Estimates from a network trained on simulations for materials that may not exist (not first-principles results).

[ML-RPBE] Mg3N7Zr4(11-23) surface [R3, rhombohedral]: adsorption energy of H by RPBE = -0.08 eV
[ML-RPBE] Nb4Te4Ti(10-1) surface [Cm, monoclinic]: adsorption energy of H by RPBE = 0.13 eV
[an ML model of the study of adsorption in HSE06+D4 (starting from r²SCAN's structures)] Au4Ga2P5Pd6Si3(11-20) surface [R3m, rhombohedral]: adsorption energy of OH by HSE06+D4 = -0.91 eV
[an ML model of the study of adsorption in HSE06 (starting from r²SCAN's structures)] NbO6TaZn(100) surface [Pbcn, orthorhombic]: adsorption energy of F by HSE06 = 2.00 eV
[ML-r2SCAN] AgSbSc3(20-1) surface [C2/m, monoclinic]: adsorption energy of F by r2SCAN = -3.06 eV
[an ML model of the study of adsorption in HSE06+D4 (starting from r²SCAN's structures)] AlRh4Si3(10-11) surface [R3, rhombohedral]: adsorption energy of H by HSE06+D4 = -0.23 eV
[ML-BEEF-vdW, on RPBE's structures] La2Sn2Nb [Immm], (001) surface: adsorption energy of H by BEEF-vdW = -0.32 eV
[ML-RPBE] DyRhZn(210) surface [Pnma, orthorhombic]: adsorption energy of H by RPBE = -0.34 eV